Estimates for ideal, clean interfaces

estimated r2SCAN+rVV10 gives the Pd4Se (100)/Nb3Si2 (100) interface a work of separation (WoS) of 4.65 J m-2. estimated r2SCAN+rVV10 predicts that P63/mmc Mg(0001) on C2/m In2Ge2O7(110) (remark: this method failed a lab check: work of separation) has a work of separation (WoS) of 2.07 J m-2. estimated r2SCAN+rVV10 gives the δ-NbN (100)/TmOI (001) interface (remark: this method failed a lab check: work of separation) a work of separation (WoS) of 0.61 J m-2. estimated r2SCAN+rVV10 predicts that the HfH2 (101)/Rb2S5 (001) interface (remark: this method failed a lab check: work of separation) has a work of separation (WoS) of 1.7 J m-2. estimated r2SCAN+rVV10 gives the Ag3PS4 (010)/NaHoS2 (0001) interface a work of separation (WoS) of 0.4 J m-2. estimated r2SCAN+rVV10 predicts that I41/amd Mg2NF(001) on Fd-3m MgAl2O4(100) has a work of separation (WoS) of 1.6 J m-2. estimated r2SCAN+rVV10 predicts that the TaSb2 (10-1)/ScS (100) interface has a work of separation (WoS) of 1.1 J m-2. estimated r2SCAN+rVV10 gives Ga (010) bonded to B-terminated ScB2 (0001) (remark: this method has passed no lab check, and failed one on pairs that react) an interfacial cleavage energy of 3.13 J m-2. estimated r2SCAN+rVV10 predicts that the NdHg (111)/Mo2GaC (0001) interface has a work of separation (WoS) of 3.38 J m-2. estimated r2SCAN+rVV10 predicts that Ag(111) on N-ended Ta2N(0001) (ε-Fe2N structure) (remark: this method has passed no lab check, and failed one on pairs that react) has an interfacial cleavage energy of 1.34 J m-2. estimated r2SCAN+rVV10 predicts that the FePt (101)/Ca (110) interface has a work of separation (WoS) of 2.55 J m-2. estimated r2SCAN+rVV10 predicts that Fe(110) on BeAl2O4(100) (olivine structure) (remark: this method failed a lab check: a work of adhesion's change between two substrates) has an interfacial cleavage energy of 1.76 J m-2. estimated r2SCAN+rVV10 gives La (001) bonded to MgGa2O4 (001) (remark: this method failed a lab check: a work of adhesion's change between two substrates) an interfacial cleavage energy of 1.53 J m-2. estimated r2SCAN+rVV10 gives the Ca3SnO (110)/SrBiO3 (010) interface a work of separation (WoS) of 2.17 J m-2. estimated r2SCAN+rVV10 gives F-43m CuCl(111)A on P-3m1 Nd2O3(0001) a work of separation (WoS) of 0.61 J m-2. estimated r2SCAN+rVV10 predicts that the Na (100)/BaZnO2 (01-12) interface (remark: this method failed a lab check: work of separation) has a work of separation (WoS) of 0.61 J m-2. estimated r2SCAN+rVV10 gives the VNi3 (112)/cubic CdSe (111)A interface (remark: this method failed a lab check: work of separation) a work of separation (WoS) of 1.75 J m-2. estimated r2SCAN+rVV10 gives the Ti2N (110)/NbAu2 (10-10) interface a work of separation (WoS) of 4.23 J m-2. estimated r2SCAN+rVV10 gives the NbRh3 (100)/CuAl (001) interface a work of separation (WoS) of 4.32 J m-2. estimated r2SCAN+rVV10 predicts that the ZrMo2 (110)/ScRh3 (100) interface has a work of separation (WoS) of 5.46 J m-2. estimated r2SCAN+rVV10 gives the Rb2S3 (010)/cubic ZnS (100) interface a work of separation (WoS) of 0.78 J m-2. estimated r2SCAN+rVV10 gives the V3Sn (111)/NaErS2 (0001) interface (remark: this method failed a lab check: work of separation) a work of separation (WoS) of 1.24 J m-2. estimated r2SCAN+rVV10 predicts that the PdCoO2 (01-12)/BeS (110) interface (remark: this method failed a lab check: work of separation) has a work of separation (WoS) of 0.68 J m-2. estimated r2SCAN+rVV10 predicts that the YGa2 (10-11)/InGaP2 (100) [zincblende (110)] interface (remark: this method failed a lab check: work of separation) has a work of separation (WoS) of 1.55 J m-2.